ML estimates for real and hypothetical materials.

Within ML-DFT-r2SCAN, trigonal CoMgPO6 [No. 163] is found to have a vibrational Helmholtz energy A_vib at 298 K of 75 meV per atom.